According to ML-r²SCAN+rVV10, tetragonal BaHI(001) covered by cubic GaSb(110), coincidence cell 2 (remark: this method failed a lab check) has a work of separation (WoS) of 0.17 J/m2.
At the ML-r²SCAN+rVV10 level, orthorhombic HfTe5(010) covered by orthorhombic HfSi(001) (remark: this method failed a lab check) shows a work of separation (WoS) of 0.85 J/m2.
At the ML-r²SCAN+rVV10 level, monoclinic La2SiO5(100) covered by hexagonal GaN(10-10) (remark: this method failed a lab check) shows a work of separation (WoS) of 1.38 J/m2.
At the ML-r²SCAN+rVV10 level, orthorhombic Sb2Se3(100) covered by trigonal Co2AlSi2(01-11) (remark: this method failed a lab check) shows a work of separation (WoS) of 0.87 J/m2.
At the ML-r²SCAN+rVV10 level, Ru2As(100) [Fm-3m] covered by cubic InAs(100) (remark: this method failed a lab check) shows a work of separation (WoS) of 3.37 J/m2.
According to ML-r²SCAN+rVV10, cubic Au(111) covered by cubic Nb(110), coincidence cell 2 (remark: this method failed a lab check) has a work of separation (WoS) of 3.74 J/m2.
At the ML-r²SCAN+rVV10 level, trigonal BaMg2Bi2(0001) covered by rhombohedral Sb2Te3(0001) (remark: this method failed a lab check) shows a work of separation (WoS) of 0.42 J/m2.
At the ML-r²SCAN+rVV10 level, Fm-3m KCl(100) on P-3m1 BaMg2Sb2(0001) (remark: this method failed a lab check) shows a work of separation (WoS) of 0.41 J/m2.
According to ML-r²SCAN+rVV10, hexagonal MoTe2(0001) covered by monoclinic Al2O3(100), coincidence cell 2 (remark: this method failed a lab check) has a work of separation (WoS) of 0.36 J/m2.
According to ML-r²SCAN+rVV10, orthorhombic YCuS2(001) covered by hexagonal CuS(0001) (remark: this method failed a lab check) has a work of separation (WoS) of 0.73 J/m2.
According to ML-r²SCAN+rVV10, tetragonal CuGaS2(110) covered by hexagonal SrAg5(0001) (remark: this method failed a lab check) has a work of separation (WoS) of 1.15 J/m2.
At the ML-r²SCAN+rVV10 level, tetragonal ZrGeO4(001) covered by hexagonal C(0001) (remark: this method failed a lab check) shows a work of separation (WoS) of 0.33 J/m2.
According to ML-r²SCAN+rVV10, tetragonal AlInP2(001) [zincblende (100)] covered by monoclinic LaTaO4(001) (remark: this method failed a lab check) has a work of separation (WoS) of 0.91 J/m2.
According to ML-r²SCAN+rVV10, rhombohedral Bi2Te2S(0001) covered by hexagonal Hf5Si3(10-10) (remark: this method failed a lab check) has a work of separation (WoS) of 2.11 J/m2.
At the ML-r²SCAN+rVV10 level, cubic ZnSe(110) covered by monoclinic MgWO4(010) (remark: this method failed a lab check) shows a work of separation (WoS) of 0.33 J/m2.
According to ML-r²SCAN+rVV10, Pbca ZnSb(100) on P4/nmm PrOBr(001) (remark: this method failed a lab check) has a work of separation (WoS) of 0.20 J/m2.